Machine-learning estimates, not calculations

According to ML-predicted HSE06, mobile interstitial W, q = 0 in CdTe (zinc-blende) has a migration energy of 1.01 eV.
At the surrogate r2SCAN level, I substituting N and migrating via a N vacancy [-1] in BN (space group F-43m) (zinc-blende) shows a hopping barrier for long-range diffusion of 6.39 eV.